- Ce9Np6As5S30 [P4mm]: ML-HSE06 predicted energy gap 1.27 eV
- monolayer SnO in contact with Mg(10-10): ML-r²SCAN+rVV10 with HSE06 band edges (remark: this method failed a lab check) n-type Schottky barrier 1.48 eV
- monolayer SnSe in contact with Fe(110): ML-r²SCAN+rVV10 unrelaxed work of separation W<sub>sep</sub> 3.10 J/m²
- Ba<sub>2</sub>MnO<sub>3</sub> [C2/c], (010) surface plane, from the bulk band edges: ML-HSE06 ionisation energy 2.91 eV
- BiCl<sub>3</sub> bilayer: ML-r²SCAN+rVV10 (remark: this method failed a lab check) ideal work of separation 0.192 J/m²
- junction between Ge and In<sub>0.5625</sub>Ga<sub>0.4375</sub>As<sub>0.1875</sub>P<sub>0.8125</sub>, (110) orientation, at the in-plane lattice constant of Ge: ML-HSE06+SOC (remark: this method failed a lab check) CBO (In<sub>0.5625</sub>Ga<sub>0.4375</sub>As<sub>0.1875</sub>P<sub>0.8125</sub> relative to Ge) 0.09 eV
- Pd<sub>5</sub>Zr<sub>2</sub>Si [Pbam], (031) surface plane: ML-LDA E<sub>vac</sub> − E<sub>F</sub> 4.69 eV
- largely disordered AuZr–amorphous ZrO<sub>2</sub> interface: ML-r2SCAN (remark: a learned potential made the glass) unrelaxed work of separation 3.88 J/m²